Estimates for ideal, clean interfaces

When Fd-3m LaNi2(100) on I4/mmm TiGa3(001) is calculated with ML-predicted r2SCAN+rVV10, the W_sep is 3.15 J m-2.

We ran ML-predicted r2SCAN+rVV10 on CaCO₃ (101̄4)/BiGaO₃ (001) and found that its W_sep is 0.88 J m-2.

When ZrW₂ (111)/ThTe (110) is calculated with ML-predicted r2SCAN+rVV10, the W_sep is 3.07 J m-2.

When Pm-3m ScAl3(111) on P63/mmc Na3P(10-10) is calculated with ML-predicted r2SCAN+rVV10 (remark: this method failed a lab check: work of separation), the W_sep is 0.66 J m-2.

When Sr (001) in contact with V-terminated VB₂ (0001) (aluminium diboride type) is calculated with ML-predicted r2SCAN+rVV10 (remark: this method has passed no lab check, and failed one on pairs that react), the W_sep is 1.61 J m-2.

We ran ML-predicted r2SCAN+rVV10 on NiSi₂ (110)/rhombohedral LaAlO₃ (112̄0) (remark: this method failed a lab check: work of separation) and found that its W_sep is 1.47 J m-2.

When Cu₃Au (100)/Ho₂O₂Se (011̄1) is calculated with ML-predicted r2SCAN+rVV10 (remark: this method failed a lab check: work of separation), the W_sep is 1.48 J m-2.

When Rh (111)/RuGa₂ (111) is calculated with ML-predicted r2SCAN+rVV10 (remark: this method failed a lab check: work of separation), the W_sep is 3.72 J m-2.

When Cr (110) in contact with Ta₃N₅ (110) (pseudobrookite type) is calculated with ML-predicted r2SCAN+rVV10 (remark: this method failed its lab check), the W_sep is 2.67 J m-2.

We ran ML-predicted r2SCAN+rVV10 on AuSn (101̄0)/ZrB₂ (101̄1) and found that its W_sep is 1.91 J m-2.

We ran ML-predicted r2SCAN+rVV10 on YMg (100)/Ta₂Ni (211) and found that its W_sep is 3.25 J m-2.

We ran ML-predicted r2SCAN+rVV10 on Mo₂N (100)/CoGa₃ (111) and found that its W_sep is 2.8 J m-2.